Approximate values: calculated results with some random noise added.

Estimated E_bind for neutral pair from neutral constituents (positive = bound) for B at the Si position adjacent to Ga at the Si position (BSi–GaSi) in 4H-SiC (approximate hybrid DFT (HSE06)): about 0.20 eV.
Entry for Zr at the Hf position adjacent to a Hf vacancy defect (ZrHf–VHf) in monoclinic HfO2 (P21/c, No. 14) (remark: the host may rearrange around Zr_Hf–v_Hf(0); the host may rearrange around v_Hf(0)): approximate DFT (r2SCAN) E_bind for Zr_Hf^0 + Vac_Hf^0 ⇌ (Zr_Hf-Vac_Hf)^0 (positive = bound) = 0.34 eV.
In the case of a Σ7 (123) boundary in iridium with chlorine replacing the host atom at its smallest-volume site, the segregation energy per point defect from approximate r2SCAN (VASP, on a learned potential's structure, coarse mesh) is about -2.24 eV.
Here the E_bind for N_O^- + Ti_Hf^0 ⇌ (N_O-Ti_Hf)^- (positive = bound) for N at the O position adjacent to Ti at the Hf position (NO–TiHf) in hafnon (HfSiO4) is given by approximate hybrid DFT (HSE06) as about 0.5 eV.
Our approximate DFT (r2SCAN) estimate of the E_bind for Al_Zn^+ + H_i^- ⇌ (Al_Zn-H_i)^0 (positive = bound) for Al at the Zn position adjacent to H in an interstitial position (Al_Zn–H_i) in cubic ZnTe is about 1.17 eV.
When C at the N position adjacent to Ca at the Ga position (CN–CaGa) in hexagonal GaN (remark: C_N–Ca_Ga(+4) may not be converged) is treated with approximate hybrid DFT (HSE06), the (4+/2+) charge transition level above the VBM is about 1.01 eV.
System: P_i migration in polar orthorhombic HfO2 (Pca21, No. 29, net charge +5); functional: approximate hybrid DFT (HSE06); migration barrier height along [0 0 1]: 2.24 eV.
The approximate hybrid DFT (HSE06) E_bind for neutral pair from neutral constituents (positive = bound) for O on As's site next to a vacancy of As in zinc-blende AlAs (F-43m) (remark: the host may rearrange around O_As–v_As(0); O_As–v_As can rearrange into a lower defect) is about 1.38 eV.
